Output of a DFT surrogate (not calculations):

1. TiTe₂/single-layer α-In₂Se₃ (tetrahedral In down): ML-r2SCAN+rVV10 with HSE06 band edges (remark: this method failed a lab check) electron barrier 1.00 eV
2. AuIn₂(111)/single-layer ZrS₃: ML-r2SCAN+rVV10 with HSE06 band edges (remark: this method failed a lab check) electron barrier 0.10 eV
3. InMnLa₂Te₅ (space group Cmc2₁): ML-r2SCAN+rVV10 predicted band gap 0.00 eV
4. PdNi (space group C2/m), (201̄) surface plane: ML-r2SCAN work function 4.71 eV
5. amorphous Zr74P21Ti5 oxide: ML-r2SCAN+rVV10 (remark: a learned potential made the glass) formation energy -3.39 eV/atom
6. Zr3Mn2Rh (space group P4/mmm): ML-r2SCAN predicted band gap 0.00 eV
7. β-AlGaO3/β-Al0.75In0.5Ga0.75O3 on β-In0.25Ga1.75O3(010): an ML model of a dielectric-dependent hybrid with spin–orbit coupling (remark: this method failed a lab check) hole barrier from the first layer into the second 0.00 eV
8. Pb₂Na₂Te₂Se (space group C2/m): ML-r2SCAN+rVV10 mean electron mass 0.259 m_e
9. GaGd₂SbO₇ (space group P2), T = 300 K: ML-r2SCAN+U isotopically pure lattice thermal conductivity 3.9 W/(m K)
10. amorphous Si₂₄.₈B₆.₃Al₅.₉O₅₂.₉N₁₀.₁: ML-r2SCAN (remark: a learned potential made the glass) static dielectric constant 4.72
11. amorphous La50Fe40Si10 oxide: ML-r2SCAN with HSE06's shift (remark: a learned potential made the glass; this method failed a lab check) predicted Tauc gap 4.45 eV
12. C₁₀H₂₂N₄O₁₀ (space group C2): ML-HSE06 predicted band gap 5.55 eV